Estimates, from a fitted model

# ML-estimated Debye temperature [K]; ML-estimated fusion temperature [kelvins]; ML-estimated Young modulus [GPa]; ML-estimated atomic volume [Å³]
hexagonal HoTaGe₃ [P6₃/mmc, No. 194] 310 1700 171 18.59
LaSi2Sb2 270 1300 93 25.5
Ti₄NaBi₂ 210 1400 76 21.4
Pr₆HgS₂ 200 1500 71 28.3
Fe₃Pb 260 1300 111 14.79
Ni₃SnN 290 1200 142 11.68
NiPd₄Pt₅ 270 1700 190 14.48
MgCu3Ru4O12 [Im-3] 510 1500 203 9.97
GdPPd 280 1800 132 18.80
BiMn₂ 170 1100 47.2 20.1
Ba₀.₂₈Sr₀.₇₂Pb₃ 130 970 46.6 31.7
MgTiCu₂ 360 1200 122 14.69
Cd3RhSi3 300 1000 118 18.35
Li₂Pt(OH)₆ (lithium hexahydroxyplatinate) 430 780 77 7.91
V0.11Nb0.89 270 2300 94 17.67
PrBiTe 190 1600 80 30.9
Ga₂Ni₀.₄₃Zn₀.₅₇ 320 680 114 16.18
AuIn5Yb 180 870 67 24.0
CoAuBi₃ 150 790 64 23.8
DyAs₂Ag 260 1400 105 20.2
Dy0.2Tm0.8Al2 390 1700 142 19.91
CrSn 320 1200 115 18.08
BaSnCu₂Se₂O₂ 240 1300 67 19.94
Ga12Hg2Ge3Te22Se 180 930 41.3 30.7
ZrP₁.₆₁S₀.₃₉ 480 1800 189 17.23
BC₄Se₄N₂H₂F₄ 190 450 15.0 15.64
CaB₂ (calcium diboride) 800 2200 210 12.72
NaTa₆Mn₃F₃₇ 220 690 32.8 14.91
Ho₃ReO₈ 390 2100 185 12.37
Co1.1Fe0.9CrSi 480 1700 264 11.20
LaScP₂ 390 2300 130 22.7
Si₂Y₃ 370 2100 132 24.0